Nb24Si11.3O28.4N36.2 glass by ML-r²SCAN with HSE06's shift (remark: a learned potential made the glass; this method failed a lab check) → refractive index at a wavelength of 633 nm 2.453
Si32Ge3.2Ba2.8Al1.6O30.2N30.2 glass by ML-r²SCAN with HSE06's shift (remark: a learned potential made the glass; this method failed a lab check) → refractive index at a wavelength of 633 nm 1.790
Al25.4Si5.2Y4.8Hf4.8O48.4N11.4 glass by ML-r²SCAN with HSE06's shift (remark: a learned potential made the glass; this method failed a lab check) → refractive index at a wavelength of 633 nm 1.846
silicon boron tantalum oxide glass (B/(Si+B+Ta) = 0.25, Ta/(Si+B+Ta) = 0.18) by ML-r²SCAN with HSE06's shift (remark: a learned potential made the glass; this method failed a lab check) → refractive index at a wavelength of 633 nm 1.579
Nb32.2Si1.3O33.2N33.2 glass by ML-r²SCAN with HSE06's shift (remark: a learned potential made the glass; this method failed a lab check) → refractive index at a wavelength of 633 nm 2.653
aluminum magnesium zinc oxide glass (Al0.7Mg0.26Zn0.04O1.35) by ML-r²SCAN with HSE06's shift (remark: a learned potential made the glass; this method failed a lab check) → refractive index at a wavelength of 633 nm 1.670
aluminum silicon sodium oxide glass (Al0.75Si0.14Na0.11O1.46) by ML-r²SCAN with HSE06's shift (remark: a learned potential made the glass; this method failed a lab check) → refractive index at a wavelength of 633 nm 1.612
amorphous As53Mg28B19 oxynitride with 50% N by ML-r²SCAN with HSE06's shift (remark: a learned potential made the glass; this method failed a lab check) → refractive index at a wavelength of 633 nm 2.024
germanium titanium tin aluminum oxide glass (Ge0.42Ti0.4Sn0.1Al0.08O1.96) by ML-r²SCAN with HSE06's shift (remark: a learned potential made the glass; this method failed a lab check) → refractive index at a wavelength of 633 nm 1.963
amorphous In73Nb27 oxide by ML-r²SCAN with HSE06's shift (remark: a learned potential made the glass; this method failed a lab check) → refractive index at a wavelength of 633 nm 2.135
aluminum yttrium tantalum oxide glass (Al0.4Y0.33Ta0.27O1.77) by ML-r²SCAN with HSE06's shift (remark: a learned potential made the glass; this method failed a lab check) → refractive index at a wavelength of 633 nm 1.930
titanium lanthanum tantalum aluminum oxide glass (La/(Ti+La+Ta+Al) = 0.33, Ta/(Ti+La+Ta+Al) = 0.12, Al/(Ti+La+Ta+Al) = 0.07) by ML-r²SCAN with HSE06's shift (remark: a learned potential made the glass; this method failed a lab check) → refractive index at a wavelength of 633 nm 2.167
amorphous Si42H37N21 at 2.027 g/cm³ by ML-r²SCAN with HSE06's shift (remark: a learned potential made the glass; this method failed a lab check) → refractive index at a wavelength of 633 nm 2.475
tantalum aluminum barium oxide glass (Ta0.49Al0.39Ba0.12O1.93) by ML-r²SCAN with HSE06's shift (remark: a learned potential made the glass; this method failed a lab check) → refractive index at a wavelength of 633 nm 1.893
tin gallium zinc oxide glass (Ga/(Sn+Ga+Zn) = 0.23, Zn/(Sn+Ga+Zn) = 0.15) by ML-r²SCAN with HSE06's shift (remark: a learned potential made the glass; this method failed a lab check) → refractive index at a wavelength of 633 nm 2.042
Ge33Mg3.7O50.7N12.7 glass by ML-r²SCAN with HSE06's shift (remark: a learned potential made the glass; this method failed a lab check) → refractive index at a wavelength of 633 nm 1.821